Surrogate-model predictions

{"formula": "Pnma TiSi(210)/R-3m RbTbS₂(0001) interface", "xc": "ML-predicted r²SCAN+rVV10", "remark": "this method failed a lab check: work of separation", "work of separation [J/m²]": 0.29}
{"formula": "P6₃/mcm Sc₅Si₃(10-10)/I4/mcm Mo₅Ge₃(110) interface", "xc": "ML-predicted r²SCAN+rVV10", "work of separation [J/m²]": 3.26}